Estimated by a model fitted to DFT

hexagonal V2AlC(0001) covered by cubic CoSi2(111) | surrogate r2SCAN+rVV10 | separation work: 4.51 J/m²
orthorhombic PdSi(011) covered by CaCu5-type ThIr5(10-10) | surrogate r2SCAN+rVV10 | separation work: 3.5 J/m²